Surrogate-model predictions

At the ML-predicted r²SCAN+rVV10 level, rhombohedral HgIn(11-20) deposited on orthorhombic TaNi3(010) shows a work of separation of 3.25 J/m².

According to ML-predicted r²SCAN+rVV10, hexagonal BaAg5(0001) deposited on tetragonal TiAl3(101) has a work of separation of 2.33 J/m².

At the ML-predicted r²SCAN+rVV10 level, Pnma ZrPtGe(100) on Cmc21 Cs2S3(010) (remark: this method failed a lab check: work of separation) shows a work of separation of 2.74 J/m².

At the ML-predicted r²SCAN+rVV10 level, tetragonal NbP(001) deposited on hexagonal WC(11-20) shows a work of separation of 4.32 J/m².

At the ML-predicted r²SCAN+rVV10 level, α-MoGe2(101) deposited on tetragonal Nb5Se4(110) shows a work of separation of 1.82 J/m².

At the ML-predicted r²SCAN+rVV10 level, hexagonal BaAgSb(0001) deposited on cubic CdF2(111) shows a work of separation of 0.6 J/m².

At the ML-predicted r²SCAN+rVV10 level, hexagonal NbSi2(10-10) deposited on cubic CdF2(110) (remark: this method failed a lab check: work of separation) shows a work of separation of 1.95 J/m².

According to ML-predicted r²SCAN+rVV10, fcc Cu(111) deposited on orthorhombic PtGe2(010) has a work of separation of 2.43 J/m².